Values estimated by a neural network for known or invented materials.

[ML-r²SCAN+rVV10 with HSE06 band edges] 1L-WSe2/Nb2CS2 (remark: this method failed a lab check): barrier height ΦBn = 1.85 eV